- a-Zn13.2Ge12.9W7.2In2.5O64.2: ML-r²SCAN+rVV10 (remark: a learned potential made the glass) ΔE_form -1.84 eV/atom